Estimates, from a fitted model

For each compound: ML-estimated formation energy [eV/atom]; ML-estimated volume modulus [GPa]; ML-estimated Young's modulus [gigapascals]
Ca₅Pd₃F₂₂ = -2.79, 38.4, 54
Na1.6In0.4 = -0.06, 11.6, 11.1
HLaO₂ = -2.81, 78, 91
Cs₆Sr₂Cr₁₀O₂₉ = -2.18, 32.5, 41.8
CoClO = -1.01, 38.0, 60
P6/mmm LaAl0.3Ni4.7 = -0.29, 137, 160
CsCu₂SnS₄ = -0.69, 45.1, 53
TiNiO₄ = -1.99, 152, 201
K3SrH5 = -0.39, 18.5, 30.4
Co₃Cu₂ = 0.05, 157, 175
Er₂Pd₂O₇ = -2.17, 207, 234
OFe₆ = -0.29, 152, 177
RbNbO₂F₂ = -3.05, 52, 76
Ca₃W₂O₉ = -2.88, 105, 144
Rb3NaKCl8Au = -1.67, 15.7, 19.3
Ag9MoAs3Se2S9 = -0.21, 36.4, 31.6
AlF₅ = -2.60, 18.9, 48.5
Ba3N2 = -0.67, 36.7, 35.7
NbSi = -0.64, 196, 296
VBe₅ = -0.15, 133, 282
Li₂BeCl₄ = -1.96, 22.1, 27.6
LiBrF₂ = -1.81, 22.4, 29.6
Hf₂FePt = -0.70, 182, 177
SbO = -1.20, 37.7, 59
Pr₂In₃Ga₆C₃N₁₅ = -0.51, 114, 121
Ce₃W₂Se₈I (#15) = -1.35, 54, 67
ErCoGa5 = -0.45, 98, 149
Sr₃N₂ = -0.70, 61, 69
CaAlSnO4F = -3.01, 117, 156
CO₃Rb₃ = -1.75, 27.5, 25.8
MgGe = -0.21, 54, 77
HfIn (#221) = -0.30, 101, 147